Approximate values: calculated results with some random noise added.

For the transition level above valence band (0/-1) of Mg on B's site next to N on B's site in h-BN (P63/mmc), approximate PBE0 yields about 3.5 eV.
Using approximate DFT-r2SCAN, we find that the transition level above valence band (0/-2) for the complex formed by a Ge dopant on an Al site and a Zn dopant on an Al site in w-AlN is about 4.58 eV.
For the complex formed by a C dopant on an O site and a S dopant on an O site in α-quartz SiO2 (P3_221) (remark: the host may rearrange around C_O–S_O(+2)), approximate DFT-HSE06 gives the transition level above valence band (+2/+1) as about 1.7 eV.
[approximate DFT-r2SCAN] The transition level above valence band (-1/-2) for the complex formed by a C dopant on a P site and a Cd dopant on an In site in ZB InP (remark: C_P–Cd_In can rearrange into a lower defect) is about -0.1 eV.
Modelling the complex formed by a Cu dopant on a Zn site and the Zn vacancy in B4 ZnO with approximate DFT-r2SCAN, one finds that the transition level above valence band (-1/-2) is 0.73 eV.
Checked the approximate DFT-r2SCAN transition level above valence band (+1/0) for the complex formed by a Be dopant on an Al site and the N vacancy in wurtzite AlN and got 1.06 eV.
Method: approximate DFT-HSE06; property: transition level above valence band (+1/0); structure: the complex formed by N at a substitutional site and Sn at a substitutional site in diamond-cubic Ge; value: about 0.65 eV.
The approximate DFT-r2SCAN transition level above valence band (+1/0) for the complex formed by a Be dopant on a Si site and a P dopant on a Si site in 4H-SiC (remark: at or just beyond a band edge in HSE06) is -0.40 eV.
Property: transition level above valence band (+1/0); system: C on O's site next to Ge on Al's site in α-Al2O3 (R-3c); approximate DFT-r2SCAN value: 1.92 eV.
